These calculated values have been blurred a little, so none is exact

Task: estimate the approximate HSE06 result for Al occupying one Si site directly beside Cl occupying one C site in 4H-SiC.
Answer: +2/+1 thermodynamic level below the CBM 0.85 eV